ML estimates for real and hypothetical materials (not calculations).

Calculations on Sc2HfZn5 (I4/mmm, No. 139) with ML-r²SCAN yield a permittivity at 633 nm (ε2) of 21.5.
With ML-r²SCAN, we obtain for SmNiSi3 (Cmmm, No. 65) a permittivity at 633 nm (ε2) of 20.7.
Calculations on Y3Ir2Rh (Cmmm, No. 65) with ML-r²SCAN yield a permittivity at 633 nm (ε2) of 9.8.
With ML-r²SCAN, we obtain for HfAg3Ru2 (P-4m2) a permittivity at 633 nm (ε2) of 27.3.
With ML-r²SCAN, we obtain for La14Al3In4Ga4Cu (P-4m2) a permittivity at 633 nm (ε2) of 23.0.
Calculations on BaSrPt (P3m1, No. 156) with ML-r2SCAN+rVV10 yield a permittivity at 633 nm (ε2) of 7.3.
With ML-r²SCAN, we obtain for CaIrZnIn (C2/m, No. 12) a permittivity at 633 nm (ε2) of 16.8.
Calculations on Mg2NiCu5 (P4/mmm) with ML-r²SCAN yield a permittivity at 633 nm (ε2) of 11.4.
Calculations on La3NiMg (P63/mmc, No. 194) with ML-r²SCAN yield a permittivity at 633 nm (ε2) of 17.8.
With ML-r²SCAN, we obtain for Mo5NiIr6 (Immm, No. 71) a permittivity at 633 nm (ε2) of 43.6.
With ML-r2SCAN+rVV10, we obtain for La4CSe2Te (P2/m) a permittivity at 633 nm (ε2) of 3.8.
Calculations on BaNiGe (P213, No. 198) with ML-r²SCAN yield a permittivity at 633 nm (ε2) of 19.1.
With ML-r²SCAN, we obtain for Zr3NiPt2CuSi2 (Amm2, No. 38) a permittivity at 633 nm (ε2) of 23.3.
With ML-r²SCAN, we obtain for U2Ni4GeZn3 (P-4m2) a permittivity at 633 nm (ε2) of 20.4.
With ML-r2SCAN+rVV10, we obtain for KSnSb2AsRh4 (Pnma, No. 62) a permittivity at 633 nm (ε2) of 17.9.
With ML-r²SCAN, we obtain for Y5Pt2Sb (I4/mcm) a permittivity at 633 nm (ε2) of 12.8.
With ML-r²SCAN, we obtain for La2Ni2Sn3Sb (Pmma, No. 51) a permittivity at 633 nm (ε2) of 18.2.
With ML-r²SCAN, we obtain for YSc12Ga4Co3Pd4 (P1) a permittivity at 633 nm (ε2) of 17.8.
With ML-r2SCAN+rVV10, we obtain for MgCoZnP (P4/nmm, No. 129) a permittivity at 633 nm (ε2) of 13.8.
With ML-r²SCAN, we obtain for Hf5Cu2Ni5Pd3 (I222) a permittivity at 633 nm (ε2) of 21.6.
With ML-r²SCAN, we obtain for BaMn2Fe2P2Rh10 (I4/mmm) a permittivity at 633 nm (ε2) of 28.2.
With ML-r²SCAN, we obtain for Mg3AlN (C2/m, No. 12) a permittivity at 633 nm (ε2) of 18.5.
Calculations on Pd5Sn2Ga (Pbam) with ML-r²SCAN yield a permittivity at 633 nm (ε2) of 15.3.
Calculations on SrLa4Ag (Immm, No. 71) with ML-r²SCAN yield a permittivity at 633 nm (ε2) of 18.6.
Calculations on Ba2Pd6AlSn (C2/m, No. 12) with ML-r²SCAN yield a permittivity at 633 nm (ε2) of 17.9.
With ML-r²SCAN, we obtain for ZnIr6Al5 (Immm) a permittivity at 633 nm (ε2) of 15.4.
Calculations on La2Mn12Sn5Rh (R-3m) with ML-r²SCAN yield a permittivity at 633 nm (ε2) of 18.1.
With ML-r²SCAN, we obtain for Sc6NbGe4Ru5 (P31m, No. 157) a permittivity at 633 nm (ε2) of 23.4.
Calculations on Rh4SnCu3 (I4/mmm, No. 139) with ML-r²SCAN yield a permittivity at 633 nm (ε2) of 18.7.
With ML-r²SCAN, we obtain for FeIrNiB2 (Imm2, No. 44) a permittivity at 633 nm (ε2) of 22.2.
Calculations on Sc5Ga15Ni18Rh (I4mm, No. 107) with ML-r²SCAN yield a permittivity at 633 nm (ε2) of 16.4.
Calculations on Ti2PtRh (P4/mmm, No. 123) with ML-r²SCAN yield a permittivity at 633 nm (ε2) of 26.1.